Properties predicted by machine learning for known or invented materials (not first-principles results):

[ML-r²SCAN] LiMgNbO4 in No. 91: formation energy = -2.86 eV/atom
[ML-r²SCAN] Ni18GaO38(01-12) surface in No. 148: work function = 6.55 eV
[ML-r²SCAN] Th2Zn11Ga6(10-11) surface in No. 166: adsorption energy of O by r2SCAN = -1.45 eV
[ML-r²SCAN+rVV10] RbBaVS4 in No. 62: mean electron effective mass = 2.36 m_e
[ML-r²SCAN] Hf3Zr2N4 in C2/m, (103) surface: work function = 2.77 eV
[ML-r²SCAN+rVV10 with HSE06 band edges] monolayer GaS on IrTe2 (remark: this method failed a lab check): electron barrier = 1.30 eV
[ML-r²SCAN] CrPd6Au5 in Immm, (011) surface: surface energy = 1.49 J/m2
[ML-HSE06] In4Sb2S9 in No. 11: predicted band gap = 2.21 eV